At the ML-r²SCAN+rVV10 level, SrCuBi2 in I4/mmm shows a width of the hyperbolic region of 0.41 eV.
According to ML-r²SCAN, monoclinic Sr3RhCu in P2_1/m has a width of the hyperbolic region of 0.00 eV.
According to ML-r²SCAN, tetragonal Pa2Os in I4/mcm has a width of the hyperbolic region of 0.00 eV.
At the ML-r²SCAN level, orthorhombic La2NiGe5 in Cmcm shows a width of the hyperbolic region of 0.00 eV.
At the ML-r²SCAN level, orthorhombic ScTaZn3 in Pnma shows a width of the hyperbolic region of 0.00 eV.
At the ML-r²SCAN level, tetragonal Ba5CaMg4 in P4/mmm shows a width of the hyperbolic region of 0.00 eV.
At the ML-r²SCAN level, trigonal Ag7Al2 in P-31m shows a width of the hyperbolic region of 0.00 eV.
At the ML-r²SCAN level, trigonal Ge2PtAg6 in P-3m1 shows a width of the hyperbolic region of 0.00 eV.
According to ML-r²SCAN, Hf2PtAg in P4/mmm has a width of the hyperbolic region of 0.00 eV.
According to ML-r²SCAN, tetragonal Sr2PdPt3Ga4 in P-4m2 has a width of the hyperbolic region of 0.00 eV.
At the ML-r²SCAN+rVV10 level, tetragonal Sc3In6Se6S4 in I4_1/amd shows a width of the hyperbolic region of 0.03 eV.
At the ML-r²SCAN level, orthorhombic HfRhPtMn in Pmmm shows a width of the hyperbolic region of 0.00 eV.
According to ML-r²SCAN+rVV10, InSTe2 in R3m has a width of the hyperbolic region of 0.21 eV.
At the ML-r²SCAN level, orthorhombic YInPb in Cmcm shows a width of the hyperbolic region of 0.00 eV.
According to ML-r²SCAN, orthorhombic MgPd4Sb in Cmmm has a width of the hyperbolic region of 0.00 eV.
At the ML-r²SCAN level, Ba2Ca2Mg6Al5Ir5 in Pmmm shows a width of the hyperbolic region of 0.00 eV.
According to ML-r²SCAN, orthorhombic VRhIr2 in P2_12_12_1 has a width of the hyperbolic region of 0.00 eV.
According to ML-r²SCAN, monoclinic NaSr2Zn4PdPt2 in C2/m has a width of the hyperbolic region of 0.00 eV.
At the ML-r²SCAN level, monoclinic Ca3PdAs3 in C2/m shows a width of the hyperbolic region of 0.13 eV.
According to ML-r²SCAN, rhombohedral La2GaSi2 in R3 has a width of the hyperbolic region of 0.00 eV.
According to ML-r²SCAN, rhombohedral BaAgSn6 in R-3 has a width of the hyperbolic region of 0.00 eV.
According to ML-r²SCAN+U, tetragonal Ba3Mn3Fe4Cu2O18 in P4/mmm has a width of the hyperbolic region of 0.01 eV.
According to ML-r²SCAN, orthorhombic La12ZnSi5 in Immm has a width of the hyperbolic region of 0.00 eV.
At the ML-r²SCAN level, tetragonal LaAuAgSi2 in P4/nmm shows a width of the hyperbolic region of 0.00 eV.
According to ML-r²SCAN+rVV10, rhombohedral RuBi4 in R-3m has a width of the hyperbolic region of 0.00 eV.
According to ML-r²SCAN+rVV10, tetragonal LaSnSe in P4/nmm has a width of the hyperbolic region of 0.64 eV.
According to ML-r²SCAN, trigonal Ga2CuSb2Te3AuS3 in P-3m1 has a width of the hyperbolic region of 0.01 eV.
At the ML-r²SCAN level, tetragonal Ba4TeAu in I4/mcm shows a width of the hyperbolic region of 0.00 eV.
According to ML-r²SCAN, orthorhombic Mn2PtAl in Pmmn has a width of the hyperbolic region of 0.00 eV.
According to ML-r²SCAN, tetragonal Mg4Ti12Ni5Ir15Pt4 in P4/mmm has a width of the hyperbolic region of 0.00 eV.
According to ML-r²SCAN, tetragonal SrPd5As in P4/mmm has a width of the hyperbolic region of 0.00 eV.
According to ML-r²SCAN, AgCoIrS4 in Imma has a width of the hyperbolic region of 0.00 eV.